Compound; Space group; Functional; Static dielectric constant
orthorhombic LiH2As3O9; Fmm2; ML-DFT (r2SCAN); 6.9
tetragonal francium americium oxide Fr2AmO4; I4/mmm; ML-DFT (r2SCAN); 13.3
monoclinic Y2SrBaAs2O10; C2/c; ML-DFT (r2SCAN); 14.6
trigonal silver hexafluorosilicate (Ag2SiF6); P-3; ML-r2SCAN+U and HSE06; 7.3